CeNi4Zn [P21] was studied in ML-r²SCAN+rVV10 (remark: without LO-TO splitting), where its maximum zone-center phonon frequency (no LO-TO splitting) equals 308 cm-1.
Sr3TeO6 (strontium orthotellurate) [R-3] was studied in ML-r²SCANh (remark: without LO-TO splitting), where its maximum zone-center phonon frequency (no LO-TO splitting) equals 709 cm-1.